crystal; symmetry; theory; enthalpy of formation [eV per atom]
Ba8Mo8H23; I4/mmm; ML-r2SCAN; -0.33
K3LaP2S8; P21; ML-r2SCAN+rVV10; -1.28